ML estimates for materials that may not exist (not first-principles results).

Mg3Ga10Ge3P16 [P-43n] / ML-r2SCAN meta-GGA / incompressibility 80 GPa
Pb4Ti8O3 [R-3m, no. 166], (01-12)-oriented surface / an ML model of the study of adsorption in HSE06 (starting from r2SCAN's structures) / hydrogen adsorption energy calculated with the HSE06 hybrid functional -0.98 eV
Zn0.875Mg0.125O/AlN interface (substrate: Cd0.25Zn0.75O(0001)) / ML-HSE06 with spin–orbit coupling (remark: this method failed a lab check) / valence band discontinuity ΔE_v (positive if higher in Mg0.125Zn0.875O) 0.28 eV
LiNi4Au8 [I4/mmm] / ML-r2SCAN, quasi-harmonic to first order / α_V/3 at 300 K (r2SCAN) 16.2 ppm/K
PtWAu14 [Cmmm, no. 65] / ML-r2SCAN meta-GGA / heat of formation 0.09 eV/atom
HfTi4SiSn6 [Pmma, no. 51] / ML-DFT (PBEsol) / heat of formation -0.37 eV/atom
CrPt3/Si(111) Schottky contact / ML-r2SCAN with HSE06 band edges (remark: this method failed a lab check) / φ_Bn 0.68 eV
MgIn10Se10Te6 [Cm] / ML-r2SCAN meta-GGA / r2SCAN electronic dielectric constant 7.19
Al2CaS4 [P21/c, no. 14] / ML-r2SCAN meta-GGA / isotopically pure average lattice thermal conductivity at 300 K (r2SCAN, BTE) 1.20 W m⁻¹ K⁻¹
TiLi2K2Se4 [I-42m, no. 121] / ML-r2SCAN+rVV10 / shear modulus of elasticity 12.6 GPa
CaNa2P2O7 [Pnna, no. 52] / ML-r2SCAN+rVV10 / effective mass of electrons 0.54 m_0
GaBeBSe2S5 [I-4, no. 82], temperature: 300 / ML-r2SCAN+rVV10 / isotopically pure average lattice thermal conductivity at 300 K (r2SCAN, BTE) 7.1 W m⁻¹ K⁻¹
amorphous Al57B43 oxynitride with 11% N / ML-r2SCAN with HSE06's shift (remark: a learned potential made the glass; this method failed a lab check) / estimated optical band gap E_g from the Tauc plot 5.92 eV
H3AgIn2O6 [C2/m] / ML-r2SCAN meta-GGA / effective mass of electrons 0.41 m_0
NpCuCsS3 [Cmcm, no. 63], (0 0 1)-oriented surface / ML-r2SCAN+rVV10 / ionization potential 3.91 eV
amorphous Ge31Se28Te27As14 / ML-r2SCAN+rVV10 (remark: a learned potential made the glass) / elastic modulus (E) 22.2 GPa
CaSnO3/SrSnO3 interface (substrate: LaScO3(001)) / an ML model of a dielectric-dependent hybrid with spin–orbit coupling (remark: this method failed a lab check) / conduction band discontinuity ΔE_c (positive if higher in SrSnO3) -0.23 eV
Mg3Zr/a-Al2O3 / ML-r2SCAN meta-GGA (remark: a learned potential made the glass; this method failed a lab check) / eWF 3.39 eV
Ir12CoMn3 [P4/mmm, no. 123], (1 0 2)-oriented surface / ML-r2SCAN meta-GGA / surface energy σ 2.70 J/m2
AlYBaO4 [I4mm, no. 107], (1 1 4)-oriented surface / an ML model of the study of adsorption in HSE06+D4 (starting from r2SCAN's structures) / ΔE_ads of F (HSE06-D4) -0.29 eV
TaO5P [P4/n, no. 85] / ML-HSE06 hybrid DFT / estimated VBM–CBM gap 5.51 eV
CaO2 [C2/c], F on O's site / ML-r2SCAN with HSE06 band edges (remark: further charges may be stable) / charge-state transition level (0/+) referenced to the VBM 1.13 eV
amorphous SiO2/HfO2 stack with a layer of mercury oxide at a cation areal density of 3.6×10¹⁴ cm⁻² / ML-r2SCAN meta-GGA (remark: a learned potential made the glass; this method failed a lab check; the HfO2 is largely crystalline) / threshold voltage shift -0.661 V
amorphous Si0.84Al0.12Y0.04O1.3N0.41 / an ML model of a learned potential / ρ 2.63 g/cc